## junction between PbZr₀.₂₅Ti₀.₇₅O₃ and PbTiO₃ on a (001) SrTiO₃ substrate
an ML model of a dielectric-dependent hybrid + spin-orbit coupling results
remark: this method failed a lab check
hole barrier from PbZr₀.₂₅Ti₀.₇₅O₃ into PbTiO₃: -0.06 eV

## strontium titanate (SrTiO₃) (space group Imma)
ML-r2SCAN meta-GGA results
remark: without LO-TO splitting
highest-frequency Γ mode without LO–TO splitting: 807 cm^-1

## a-ZnInZrScOx (Zn:In:Zr:Sc = 35:34:17:14)
ML-r2SCAN meta-GGA results
remark: a learned potential made the glass
static dielectric constant: 17.5

## Cs₄MoS₅ (space group P2₁)
ML-GW (G0W0 from HSE06) results
predicted bandgap energy: 1.98 eV

## LaO(O₂) (space group P4̄m2)
ML-r2SCAN meta-GGA results
predicted bandgap energy: 0.59 eV

## beta-barium hexafluorozirconate, Zr_Ba center, in the growth that favours it most
ML-r2SCAN with HSE06 band edges results
remark: further charges may be stable
formation energy with the Fermi level at midgap: -2.66 eV

## LiYO₂ (space group Ia3̄d)
ML-r2SCAN meta-GGA results
G-modulus: 55 GPa

## bcc molybdenum, dilute limit of Sr doping
ML-r2SCAN meta-GGA results
heat of solution with respect to the pure elemental solute: 4.84 eV

## junction between CdS₀.₈₁₂₅Se₀.₁₈₇₅ and In₀.₅Al₀.₁₂₅Ga₀.₃₇₅As on a (110) InP substrate
ML-HSE06 + spin-orbit coupling results
remark: this method failed a lab check
hole barrier from CdS₀.₈₁₂₅Se₀.₁₈₇₅ into In₀.₅Al₀.₁₂₅Ga₀.₃₇₅As: -1.20 eV

## CuVO₃ (space group R3̄), Si_V center
an ML model of the study of a defect (r2SCAN, against HSE06's band edges) results
remark: further charges may be stable
defect formation energy E_f (E_F at midgap, most favorable chemical potentials): 1.58 eV

## R-3c CaCO3(10-14) on Fd-3m C(111)
ML-r2SCAN+rVV10 with HSE06 band edges results
hole barrier from CaCO₃ into C: -1.20 eV

## FeCo₄Ni₈ (space group P3m1)
ML-r2SCAN meta-GGA results
unscreened plasma frequency: 6.13 eV

## Ga₂AsP(001)/PtIn₂ interface
ML-r2SCAN meta-GGA results
interfacial energy γ: 1.02 J/m2

## SrZnSe₂ (space group P4̄m2)
ML-r2SCAN+rVV10, without spin-orbit coupling, over all directions results
average electron effective mass: 0.220 m₀

## Sr₇CaAg₁₆Hg₈Cl₄₈ (space group P2₁)
ML-r2SCAN meta-GGA results
hole eff. mass: 5.1 m₀

## amorphous Al41Zr23Hf22Si14 oxide
ML-r2SCAN+rVV10 results
remark: a learned potential made the glass
formation energy relative to the pure elements: -3.40 eV/atom